# A fitted model's guesses for possibly hypothetical materials (not calculations)

A neutral O vacancy in MgMn3O7 (R-3) (O-rich) was studied in ML-r2SCAN+U, where its formation energy equals 2.80 eV.

An aluminum-on-calcium antisite defect (Al_{Ca}) in AlCa3P3 (Pnma, orthorhombic) was studied in ML-DD-RSH-CAM (remark: further charges may be stable), where its transition level above valence band (+1/0) equals 1.63 eV.

a (2-1-13)-oriented Au20Pt3Mn10C2 surface (P31m, trigonal) was studied in ML-DFT-r2SCAN, where its surface energy equals 1.14 J/m².

Pt2AgB2 (I4/mmm) was studied in ML-DFT-r2SCAN, where its predicted band gap equals 0.00 eV.

Within ML-DFT-r2SCAN, Zn3RhLaPd (Fmmm, orthorhombic) is found to have a bulk modulus of 105 GPa.

Within ML-r2SCAN+rVV10, amorphous B87Bi9W4 oxide (remark: a learned potential made the glass) is found to have a Young's modulus of 34.6 GPa.

Chlorine incorporated on the sulfur sublattice (Cl_{S}) in ordered MoSe1.5S0.5 (P3m1, trigonal) was studied in ML-r2SCAN+rVV10 with HSE06 band edges (remark: further charges may be stable), where its transition level above valence band (+1/0) equals 0.90 eV.

Sr4Bi3OsI2F19 (P3) was studied in ML-r2SCAN+rVV10, where its formation energy equals -3.02 eV per atom.

Within ML-DFT-r2SCAN, the crystalline Mg3Mo/a-SiO2 interface (remark: a learned potential made the glass; this method failed a lab check) is found to have an effective work function of 3.37 eV.

glassy Ti0.58Zr0.3Y0.12O1.94 was studied in ML-r2SCAN with HSE06's shift (remark: a learned potential made the glass; this method failed a lab check), where its predicted Tauc gap equals 4.21 eV.

Within ML-DFT-r2SCAN, Rh2AuSe4 (R3m, rhombohedral) (remark: without LO-TO splitting) is found to have a highest zone-center phonon frequency of 252 cm⁻¹.

Within ML-DFT-r2SCAN, PtBiAl3Hf3 (Pm-3, cubic) is found to have a shear modulus of 66 GPa.

Within ML-RPBE, a (001)-oriented Pd5Ir2Co3La2 surface (Pmmm, orthorhombic) is found to have an adsorption energy of N by RPBE of -0.18 eV.

Within ML-r2SCAN+rVV10 with HSE06 band edges, the PtTe/bismuth oxychloride monolayer junction (remark: this method failed a lab check) is found to have an electron barrier of 0.15 eV.

CrLaTeO6 (P42nm, tetragonal) was studied in ML-r2SCAN+U and HSE06, where its static dielectric constant equals 13.7.

a tetragonal zinc silicon arsenide (110)/chalcopyrite silver aluminum telluride (103) stack was studied in ML-r2SCAN+rVV10 (remark: this method failed a lab check), where its work of separation equals 0.68 J/m².

The (310) surface of Hf2N (P42/mnm) was studied in ML-DFT-PBEsol, where its work function equals 3.53 eV.

ZnRh2Ti (P4/mmm, tetragonal) was studied in ML-DFT-r2SCAN, where its predicted band gap equals 0.00 eV.

La3Rh2O2N3 (I4/mmm, tetragonal) was studied in ML-DFT-r2SCAN, where its formation energy equals -1.74 eV per atom.

glassy Ge0.37S0.32Te0.31 was studied in ML-r2SCAN+rVV10 (remark: a learned potential made the glass), where its density equals 4.29 g/cm³.

Within ML-DFT-r2SCAN, CuFe4Ta (F-43m, cubic) is found to have a plasma frequency of 3.39 eV.

glassy aluminum hafnium oxynitride (Al0.77Hf0.23O0.646N0.646) was studied in ML-DFT-r2SCAN (remark: a learned potential made the glass), where its static dielectric constant equals 12.7.

Silicon incorporated on the gallium sublattice (Si_{Ga}) in ordered Ga0.8Al0.2Sb (R3m, rhombohedral) (defect formation energy minimized over growth conditions) was studied in ML-r2SCAN+rVV10 with HSE06 band edges (remark: further charges may be stable), where its formation energy with Fermi level in mid gap equals 0.74 eV.

Within ML-r2SCAN with HSE06 band edges, tellurium incorporated on the sulfur sublattice (Te_{S}) in CrBa3S5 (P63/mcm, hexagonal) (remark: further charges may be stable) is found to have a transition level above valence band (0/-1) of 1.07 eV.